Surrogate-model predictions

formula; space group; case; theory; remark; result
monoclinic HfO2; -; nearest-neighbour configuration of W on the Hf sublattice and P at a site normally held by O; ML-predicted HSE06; shallow levels aren't counted; (0/-1) level measured from the valence band maximum 3.88 eV
4H-SiC; -; antimony in place of one silicon atom beside nitrogen in place of one silicon atom; estimated HSE06; shallow levels aren't counted; +2/+1 charge-state transition energy above the VBM 1.4 eV
wurtzite AlN; -; complex of zinc on the aluminum site and a nitrogen atom at an interstitial site; ML-HSE06; -; binding energy (positive if they attract) (Zn_Al(-1) + N_i(-3) → Zn_Al–N_i(-4)) -1.28 eV
cubic diamond (C); -; interstitial C atom with a single O atom replacing C as its nearest neighbour; surrogate HSE06; -; binding energy (positive if they attract) (Fermi level at mid-gap) 5.34 eV
wurtzite GaN; P63mc; Hf on Ga's site next to a vacancy of Ga; ML-predicted HSE06; -; binding energy (attraction positive) for Hf_Ga(+1) + v_Ga(-3) → Hf_Ga–v_Ga(-2) 1.88 eV
corundum (Al2O3); -; Li on Al's site next to P on Al's site; estimated HSE06; -; binding energy (positive if they attract) (between neutral defects) 9.24 eV
β-Ga2O3; -; nearest-neighbour pair of a single Ca atom replacing Ga and the Fe interstitial; ML-HSE06; shallow levels aren't counted; +2/+1 level relative to the VBM 0.24 eV
rhombohedral LaAlO3; -; Re on La's site next to Ti on Al's site; estimated HSE06; -; defect-pair binding energy for Re_La(-1) + Ti_Al(0) → Re_La–Ti_Al(-1) 0.54 eV
alpha-quartz SiO2; P3221; C on Si's site next to I on O's site; estimated HSE06; shallow levels aren't counted; +1/0 level, VBM-referenced 5.55 eV
InP; F-43m; Ge migration by the interstitial mechanism, zinc-blende, charge 0; ML-estimated r2SCAN; -; migration energy 0.83 eV
SiGe; F-43m; S atom at an interstitial site carrying total charge -2, ordered zinc-blende; ML-r2SCAN; -; migration energy 1.29 eV
GaP; F-43m; vacancy-mediated Te diffusion, zinc-blende, on P's site, paired with a vacancy of P, charge +2; ML-r2SCAN; -; long-range migration barrier 2.99 eV